Estimates from a network trained on simulations for real and hypothetical materials (not calculations).

With ML-r2SCAN+rVV10, we obtain for the orthorhombic Ta3N5(110)/rhombohedral AgScO2(01-12) interface, fit 3 a minimum atom–atom distance between film and substrate of 1.99 Å. With ML-r2SCAN+rVV10, we obtain for the monoclinic Y2SiO5(20-1)/cubic AlP(110) interface a minimum atom–atom distance between film and substrate of 1.77 Å. Calculations on the cubic Au(110)/hexagonal MoTe2(0001) interface with ML-r2SCAN+rVV10 yield a minimum atom–atom distance between film and substrate of 2.73 Å. Calculations on Fm-3m RbBr(100) on Pm-3m NbO(100) with ML-r2SCAN+rVV10 yield a minimum atom–atom distance between film and substrate of 2.85 Å. With ML-r2SCAN+rVV10, we obtain for the rhombohedral NaYS2(10-14)/monoclinic InNbO4(110) interface, fit 2 a minimum atom–atom distance between film and substrate of 2.20 Å. Calculations on the cubic TaN(100)/tetragonal Zr3Si(100) interface with ML-r2SCAN+rVV10 yield a minimum atom–atom distance between film and substrate of 2.17 Å. Calculations on the hexagonal Ti(0001)/cubic CdS(100) interface with ML-r2SCAN+rVV10 yield a minimum atom–atom distance between film and substrate of 2.38 Å. With ML-r2SCAN+rVV10, we obtain for the orthorhombic InS(010)/cubic CaF2(111) interface, fit 2 a minimum atom–atom distance between film and substrate of 2.24 Å. With ML-r2SCAN+rVV10, we obtain for the cubic Al(110)/tetragonal Ba2HfS4(001) interface a minimum atom–atom distance between film and substrate of 2.34 Å. With ML-r2SCAN+rVV10, we obtain for F-43m NdPdBi(110) on Fm-3m SrF2(110) a minimum atom–atom distance between film and substrate of 2.37 Å. Calculations on the tetragonal Ni3P(100)/orthorhombic AgCuS(010) interface with ML-r2SCAN+rVV10 yield a minimum atom–atom distance between film and substrate of 2.18 Å. Calculations on the orthorhombic BaSiO3(001)/cubic Si(100) interface, fit 3 with ML-r2SCAN+rVV10 yield a minimum atom–atom distance between film and substrate of 1.74 Å. With ML-r2SCAN+rVV10, we obtain for P63mc ZnO(0001)B on Cmc21 Mg2PN3(100), fit 2 a minimum atom–atom distance between film and substrate of 1.94 Å. Calculations on the orthorhombic PbZrO3(001)/hexagonal Ti2GaN(0001) interface with ML-r2SCAN+rVV10 yield a minimum atom–atom distance between film and substrate of 2.04 Å. Calculations on the monoclinic MgV2O6(001)/tetragonal Ba2ZrO4(001) interface with ML-r2SCAN+rVV10 yield a minimum atom–atom distance between film and substrate of 1.88 Å. With ML-r2SCAN+rVV10, we obtain for the tetragonal PdHg(101)/orthorhombic FeAl3Si2(100) interface a minimum atom–atom distance between film and substrate of 2.39 Å. With ML-r2SCAN+rVV10, we obtain for the rhombohedral NaYS2(10-14)/tetragonal BaTe3(100) interface a minimum atom–atom distance between film and substrate of 2.98 Å. Calculations on the hexagonal BaAg5(11-21)/cubic HoS(100) interface with ML-r2SCAN+rVV10 yield a minimum atom–atom distance between film and substrate of 2.72 Å. Calculations on the hexagonal K3P(0001)/trigonal HfTe2(0001) interface with ML-r2SCAN+rVV10 yield a minimum atom–atom distance between film and substrate of 3.34 Å. With ML-r2SCAN+rVV10, we obtain for Fm-3m SrS(100) on I-42d AgGaSe2(110) a minimum atom–atom distance between film and substrate of 2.37 Å. Calculations on the tetragonal InBi(001)/trigonal SiTe2(0001) interface with ML-r2SCAN+rVV10 yield a minimum atom–atom distance between film and substrate of 3.52 Å. Calculations on C2/m CoGe(001) on P63/mmc InGaO3(10-12), fit 3 with ML-r2SCAN+rVV10 yield a minimum atom–atom distance between film and substrate of 1.81 Å. Calculations on Fm-3m Co2MnSn(100) on R-3m KPrTe2(10-14) with ML-r2SCAN+rVV10 yield a minimum atom–atom distance between film and substrate of 2.58 Å. Calculations on the orthorhombic Cu3Ge(100)/tetragonal PbClF(001) interface with ML-r2SCAN+rVV10 yield a minimum atom–atom distance between film and substrate of 2.63 Å. With ML-r2SCAN+rVV10, we obtain for Pm-3m TiRe(110) on Pm-3m RbCaF3(110) a minimum atom–atom distance between film and substrate of 2.03 Å. Calculations on the cubic Xe(111)/trigonal SiO2(10-10) interface with ML-r2SCAN+rVV10 yield a minimum atom–atom distance between film and substrate of 3.24 Å. With ML-r2SCAN+rVV10, we obtain for C2/m BaBiO3(20-1) on 6H SiC(0001)A, fit 4 a minimum atom–atom distance between film and substrate of 1.60 Å. With ML-r2SCAN+rVV10, we obtain for the trigonal SiO2(10-10)/monoclinic B4C(010) interface a minimum atom–atom distance between film and substrate of 1.40 Å. Calculations on the hexagonal LaZn5(10-10)/tetragonal TiAlN2(001) [rock salt (100)] interface with ML-r2SCAN+rVV10 yield a minimum atom–atom distance between film and substrate of 2.17 Å. Calculations on the rhombohedral Bi2Se3(0001)/cubic BaZrO3(110) interface with ML-r2SCAN+rVV10 yield a minimum atom–atom distance between film and substrate of 2.92 Å. With ML-r2SCAN+rVV10, we obtain for the cubic CoSi(100)/cubic KCl(100) interface a minimum atom–atom distance between film and substrate of 2.50 Å. Calculations on the cubic NdSe(100)/tetragonal Bi2O2Te(101) interface with ML-r2SCAN+rVV10 yield a minimum atom–atom distance between film and substrate of 2.31 Å.